ML estimates for real and hypothetical materials (not first-principles results)

## ZnSn3Al3 (space group R3)
ML-r2SCAN meta-GGA results
elastic shear modulus: 16.5 GPa

## rhombohedral Th3PN3 (space group R-3)
ML-r2SCAN meta-GGA results
elastic shear modulus: 50 GPa

## rhombohedral TiBiCa2O6 (space group R3)
ML-r2SCAN meta-GGA results
elastic shear modulus: 60 GPa

## trigonal ordered YSi0.5Sn1.5 (space group P-3m1)
ML-r2SCAN meta-GGA results
elastic shear modulus: 24.5 GPa